{"compound": "Pb7Hg2Si6O21", "space_group": "R-3", "method": "ML-DFT-HSE06", "estimated band gap E_g [eV]": 3.4}
{"compound": "sodium indium bismuth arsenide (Na2In2Bi7As)", "space_group": "P21/m", "method": "ML-HSEsol", "estimated band gap E_g [eV]": 0.0}
{"compound": "GeTeF2", "space_group": "Pna21", "method": "ML-DFT-HSE06", "estimated band gap E_g [eV]": 3.0}
{"compound": "rubidium palladium oxide (RbPd2O3)", "space_group": "R-3m", "method": "ML-DFT-HSE06", "estimated band gap E_g [eV]": 2.2}
{"compound": "barium lead sulfide (BaPb3S4)", "space_group": "Cmmm", "method": "ML-G0W0 with spin-orbit coupling", "estimated band gap E_g [eV]": 1.1}
{"compound": "Si5S4Se6", "space_group": "I-4", "method": "ML-DFT-HSE06", "estimated band gap E_g [eV]": 3.5}
{"compound": "Ac9La3Ho2Br14O14", "space_group": "Pmm2", "method": "ML-DFT-HSE06", "remark": "4f levels left out", "estimated band gap E_g [eV]": 4.9}
{"compound": "Y4TaAsO10", "space_group": "Cc", "method": "ML-DFT-HSE06", "estimated band gap E_g [eV]": 4.5}
{"compound": "YAl35N36", "space_group": "P1", "method": "ML-DFT-HSE06", "estimated band gap E_g [eV]": 5.2}
{"compound": "CaU3Tl3SCl3O13", "space_group": "P21/m", "method": "ML-DD-r²SCANH with spin-orbit coupling", "estimated band gap E_g [eV]": 3.9}
{"compound": "tungsten hafnium oxide (WHfO4)", "space_group": "P-6m2", "method": "ML-DFT-HSE06", "estimated band gap E_g [eV]": 1.3}
{"compound": "silver copper hafnium selenide (AgCuHfSe3)", "space_group": "Cmcm", "method": "ML-DFT-HSE06", "estimated band gap E_g [eV]": 1.1}
{"compound": "Ga2SnSiTe2", "space_group": "R3m", "method": "ML-DFT-HSE06", "estimated band gap E_g [eV]": 0.7}
{"compound": "Sr3CaFe4S4O4", "space_group": "P21", "method": "ML-GW (G₀W₀@r²SCAN)", "estimated band gap E_g [eV]": 1.8}
{"compound": "magnesium molybdenum fluoride (MgMo3F20)", "space_group": "P21/c", "method": "ML-DFT-HSE06", "estimated band gap E_g [eV]": 5.2}
{"compound": "barium zirconium tantalum sulfide (Ba2ZrTaS6)", "space_group": "P21/c", "method": "ML-DFT-HSE06", "estimated band gap E_g [eV]": 0.0}
{"compound": "strontium bismuth oxide (Sr2Bi2O5)", "space_group": "P21/c", "method": "ML-DFT-HSE06", "estimated band gap E_g [eV]": 3.0}
{"compound": "sodium hafnium iodide (Na2HfI6)", "space_group": "R-3", "method": "ML-DFT-HSE06", "estimated band gap E_g [eV]": 3.2}
{"compound": "CaMnMo6P10O35", "space_group": "P4mm", "method": "ML-GW (G₀W₀@r²SCAN)", "estimated band gap E_g [eV]": 3.0}
{"compound": "CdCo2O4", "space_group": "I41/a", "method": "ML-DFT-HSE06", "estimated band gap E_g [eV]": 3.1}
{"compound": "strontium indium iodide (SrIn2I8)", "space_group": "C2/m", "method": "ML-DFT-HSE06", "estimated band gap E_g [eV]": 2.8}
{"compound": "lithium nickel platinum oxide (Li3Ni2PtO6)", "space_group": "C2/m", "method": "ML-DFT-HSE06", "estimated band gap E_g [eV]": 0.0}
{"compound": "CaPb2O2Br2", "space_group": "C2/m", "method": "ML-DFT-HSE06", "estimated band gap E_g [eV]": 3.4}
{"compound": "LiLaO2", "space_group": "P21/c", "method": "ML-DFT-HSE06", "estimated band gap E_g [eV]": 5.2}
{"compound": "Li2Sb4O11", "space_group": "R-3c", "method": "ML-G0W0 with spin-orbit coupling", "estimated band gap E_g [eV]": 4.1}
{"compound": "Ti6Lu2O", "space_group": "Fm-3m", "method": "ML-DFT-HSE06", "estimated band gap E_g [eV]": 0.0}
{"compound": "Cs2Lu2Sb2S", "space_group": "I4/mmm", "method": "ML-DFT-HSE06", "estimated band gap E_g [eV]": 0.2}
{"compound": "calcium lutetium vanadium oxide (CaLuV2O6)", "space_group": "P21", "method": "ML-DFT-HSE06", "estimated band gap E_g [eV]": 1.8}
{"compound": "RbTa2TlPbO7", "space_group": "I4/mmm", "method": "ML-DFT-HSE06", "estimated band gap E_g [eV]": 2.8}
{"compound": "LiGe3N4", "space_group": "Imm2", "method": "ML-DFT-HSE06", "estimated band gap E_g [eV]": 3.9}
{"compound": "potassium thallium gallium oxide (K2TlGaO4)", "space_group": "Amm2", "method": "ML-GW (G₀W₀@HSE06)", "estimated band gap E_g [eV]": 3.7}
{"compound": "ThMnTe3", "space_group": "Cmcm", "method": "ML-DFT-HSE06", "estimated band gap E_g [eV]": 0.6}